Estimates for ideal, clean interfaces

{"compound": "AlTi₄N₃(0001)/BiO₂(100)", "method": "ML-r2SCAN+rVV10", "remark": "this method failed a lab check: work of separation", "work per unit area to separate the interface into two free surfaces [J m⁻²]": 6.1}
{"compound": "Hf₃Si₂(100)/As₂Te₃(201)", "method": "ML-r2SCAN+rVV10", "remark": "this method failed a lab check: work of separation", "work per unit area to separate the interface into two free surfaces [J m⁻²]": 2.4}
{"compound": "Hf₃Ge₂(100)/ScN(100)", "method": "ML-r2SCAN+rVV10", "remark": "this method failed a lab check: work of separation", "work per unit area to separate the interface into two free surfaces [J m⁻²]": 2}
{"compound": "P63mc InN(10-10) on Pnma SrZrO3(010)", "method": "ML-r2SCAN+rVV10", "work per unit area to separate the interface into two free surfaces [J m⁻²]": 1.3}
{"compound": "I41md TaP(001) on Ccce AuSn4(001)", "method": "ML-r2SCAN+rVV10", "work per unit area to separate the interface into two free surfaces [J m⁻²]": 2.8}
{"compound": "tugarinovite-type WO₂(100)–TiAl(101) interface", "method": "ML-r2SCAN+rVV10", "remark": "this method has passed no lab check, and failed one on pairs that react", "reversible work per unit area to separate the interface into two free surfaces [J m⁻²]": 2.5}
{"compound": "monazite-type LaPO₄(010)–CuAu(101) interface", "method": "ML-r2SCAN+rVV10", "remark": "this method failed a lab check: a work of adhesion's change between two substrates", "reversible work per unit area to separate the interface into two free surfaces [J m⁻²]": 0.5}
{"compound": "Ti₂O₃(011̄2)/Nb₃Sn(100)", "method": "ML-r2SCAN+rVV10", "work per unit area to separate the interface into two free surfaces [J m⁻²]": 2.6}
{"compound": "Nb₂AlC(0001)/PrMg₂(111)", "method": "ML-r2SCAN+rVV10", "work per unit area to separate the interface into two free surfaces [J m⁻²]": 2.9}
{"compound": "CoGa(110)/orthorhombic CsPbBr₃(010)", "method": "ML-r2SCAN+rVV10", "remark": "this method failed a lab check: work of separation", "work per unit area to separate the interface into two free surfaces [J m⁻²]": 0.6}
{"compound": "Cr₂AlC(101̄0)/Cu₃Sn(001)", "method": "ML-r2SCAN+rVV10", "work per unit area to separate the interface into two free surfaces [J m⁻²]": 1.8}
{"compound": "TaRu(110)/Gd₂BiO₂(103)", "method": "ML-r2SCAN+rVV10", "work per unit area to separate the interface into two free surfaces [J m⁻²]": 2.6}
{"compound": "Nb₃Ge(100)/TaAs(001)", "method": "ML-r2SCAN+rVV10", "work per unit area to separate the interface into two free surfaces [J m⁻²]": 4.3}
{"compound": "Tm(0001)/RbDyO₂(0001)", "method": "ML-r2SCAN+rVV10", "remark": "this method failed a lab check: work of separation", "work per unit area to separate the interface into two free surfaces [J m⁻²]": 0.4}
{"compound": "I41/amd Sn(110) on P6322 SrTa4O11(10-12)", "method": "ML-r2SCAN+rVV10", "remark": "this method failed a lab check: work of separation", "work per unit area to separate the interface into two free surfaces [J m⁻²]": 0.9}
{"compound": "MnIr(101)/MgF₂(101)", "method": "ML-r2SCAN+rVV10", "remark": "this method failed a lab check: work of separation", "work per unit area to separate the interface into two free surfaces [J m⁻²]": 1.1}
{"compound": "Sb(0001) on BaSO4(100) (baryte structure)", "method": "ML-r2SCAN+rVV10", "remark": "this method failed a lab check: a work of adhesion's change between two substrates", "reversible work per unit area to separate the interface into two free surfaces [J m⁻²]": 0.3}
{"compound": "Pt₂Si(112)/AgAlSe₂(101)", "method": "ML-r2SCAN+rVV10", "remark": "this method failed a lab check: work of separation", "work per unit area to separate the interface into two free surfaces [J m⁻²]": 1.3}
{"compound": "ErMg(110)/Zr₅Te₄(100)", "method": "ML-r2SCAN+rVV10", "work per unit area to separate the interface into two free surfaces [J m⁻²]": 1.5}
{"compound": "Fm-3m Li2Te(111) on P63/m LaBr3(10-10)", "method": "ML-r2SCAN+rVV10", "work per unit area to separate the interface into two free surfaces [J m⁻²]": 0.3}
{"compound": "andalusite-type Al₂SiO₅(001)–Hf(0001) interface", "method": "ML-r2SCAN+rVV10", "remark": "this method failed a lab check: a work of adhesion's change between two substrates", "reversible work per unit area to separate the interface into two free surfaces [J m⁻²]": 2}
{"compound": "Ba₂PbO₄(001)/KCuO₂(010)", "method": "ML-r2SCAN+rVV10", "work per unit area to separate the interface into two free surfaces [J m⁻²]": 0.6}
{"compound": "TiSi₂(021) [Cmcm]/Ru(0001)", "method": "ML-r2SCAN+rVV10", "work per unit area to separate the interface into two free surfaces [J m⁻²]": 4.4}
{"compound": "Mg(101̄1)/monoclinic MoO₂(101̄)", "method": "ML-r2SCAN+rVV10", "work per unit area to separate the interface into two free surfaces [J m⁻²]": 2.4}
{"compound": "SrCO₃(100)/Cr₂O₃(0001)", "method": "ML-r2SCAN+rVV10", "work per unit area to separate the interface into two free surfaces [J m⁻²]": 1.1}
{"compound": "Ni(111)/Ni₃N(112̄1)", "method": "ML-r2SCAN+rVV10", "work per unit area to separate the interface into two free surfaces [J m⁻²]": 3.9}
{"compound": "MoN(101̄1)/SrPd₂(110)", "method": "ML-r2SCAN+rVV10", "work per unit area to separate the interface into two free surfaces [J m⁻²]": 2.7}
{"compound": "TmIn₃(110)/MnAl(201)", "method": "ML-r2SCAN+rVV10", "work per unit area to separate the interface into two free surfaces [J m⁻²]": 2.2}
{"compound": "RbAu(100)/Sr₂TiO₄(001)", "method": "ML-r2SCAN+rVV10", "work per unit area to separate the interface into two free surfaces [J m⁻²]": 0.5}
{"compound": "Nb₆C₅(111̄)/Ta₂GaC(0001)", "method": "ML-r2SCAN+rVV10", "work per unit area to separate the interface into two free surfaces [J m⁻²]": 4.3}
{"compound": "Pm-3m YMg(110) on Fm-3m Li3Sb(110)", "method": "ML-r2SCAN+rVV10", "remark": "this method failed a lab check: work of separation", "work per unit area to separate the interface into two free surfaces [J m⁻²]": 1.3}
{"compound": "WSi-terminated W5Si3-type W₅Si₃(110)–Ca(111) interface", "method": "ML-r2SCAN+rVV10", "remark": "this method has passed no lab check, and failed one on pairs that react", "reversible work per unit area to separate the interface into two free surfaces [J m⁻²]": 2.5}